Estimates for ideal, clean interfaces

With estimated r2SCAN+rVV10, we obtain for TiH2(101) [I4/mmm] with a LaCd(111) [Pm-3m] overlayer a work of separation (WoS) of 1.5 J m⁻².
Calculations on ZrSe3(001) [P2_1/m] with a Cu3Au(100) [Pm-3m] overlayer with estimated r2SCAN+rVV10 (remark: this method failed a lab check: work of separation) yield a work of separation (WoS) of 1.5 J m⁻².